Compound & Symmetry & System & Theory & Result \\
\hline
distrontium germanide & Fm-3m & temperature: 300 & ML-r²SCAN & isotopically pure average lattice thermal conductivity at 300 K (r2SCAN, BTE) 3.9 W m-1 K-1 \\
Ca$_{2}$TeS & P6$_{3}$/mmc & at a temperature of 300 K & ML-r2SCAN+rVV10 & κ$_{lat}$ without phonon-isotope scattering 4.7 W m-1 K-1 \\
CaAuGaO$_{4}$ & C2/c & temperature: 300 & ML-r²SCAN & isotopically pure average lattice thermal conductivity at 300 K (r2SCAN, BTE) 9.2 W m-1 K-1 \\
BaGa(BO3)F2 & P-62c & - & ML-r²SCAN & isotopically pure average lattice thermal conductivity at 300 K (r2SCAN, BTE) 2.46 W m-1 K-1 \\
Y$_{5}$Sc$_{3}$H$_{6}$RuO$_{11}$ & Cmcm & at a temperature of 300 K & ML-r²SCAN & κ$_{lat}$ without phonon-isotope scattering 7.0 W m-1 K-1 \\
LuInSeS6 & P-1 & at 300 K & ML-r2SCAN+rVV10 & κ$_{lat}$ without phonon-isotope scattering 2.04 W m-1 K-1 \\
AcCdAsO & R-3m & - & ML-r²SCAN & isotopically pure average lattice thermal conductivity at 300 K (r2SCAN, BTE) 4.3 W m-1 K-1 \\
lithium orthotantalate & I-43m & - & ML-r²SCAN & isotopically pure average lattice thermal conductivity at 300 K (r2SCAN, BTE) 4.0 W m-1 K-1 \\